Machine-learning estimates, not calculations

Compound  Theory  Remark  Work of separation [J/m²]
γ-Ni(100) on orthorhombic Ru₅Si₃(100)  estimated r²SCAN+rVV10  -  4.54
Fm-3m ZrC(100) on I4/mmm Ca4Sb2O(001)  estimated r²SCAN+rVV10  this method failed a lab check: work of separation  0.84
α-Co₂Si(001) on tetragonal WSi₂(001)  estimated r²SCAN+rVV10  -  4.02
tetragonal CuAl₂(110) on rhombohedral CdCN₂(112̄0)  estimated r²SCAN+rVV10  this method failed a lab check: work of separation  1.24
Ce(111)/Ta₂O₅(100)  estimated r²SCAN+rVV10  this method failed a lab check: a work of adhesion's change between two substrates  1.98
tetragonal Si₃Ge(110) [diamond structure (100)] on cubic KZnF₃(100)  estimated r²SCAN+rVV10  -  1.12
pyrochlore Bi₂Ru₂O₇(110) on face-centered cubic Au(110)  estimated r²SCAN+rVV10  -  1.48
face-centered cubic Pd(110) on orthorhombic ScAlN₂(110) [wurtzite (10-10)]  estimated r²SCAN+rVV10  this method failed a lab check: work of separation  2.68
cubic BAs(100) on orthorhombic RuSb₂(101)  estimated r²SCAN+rVV10  -  1.74
hexagonal Nb₄AlC₃(0001) on trigonal SiO₂(101̄0)  estimated r²SCAN+rVV10  this method failed a lab check: work of separation  3.16
cubic YZn(100) on FeSi-type PdGa(100)  estimated r²SCAN+rVV10  -  3.12
monoclinic TaSe₃(101̄) on L12 TmIn₃(100)  estimated r²SCAN+rVV10  -  1.17